Surrogate-model predictions

When the Co–Co complex (Co_i–Co_i) in Si is calculated with estimated HSE06 hybrid DFT, the binding energy (positive if they attract) (Co_i(+1) + Co_i(+1) → Co_i–Co_i(+2)) is -0.26 eV.
When the Zn–C complex (ZnCd–CCd) in CdTe (cadmium telluride) is calculated with ML-estimated HSE06 hybrid DFT, the binding energy (positive if they attract) (C_Cd(0) + Zn_Cd(0) → C_Cd–Zn_Cd(0)) is 0.15 eV.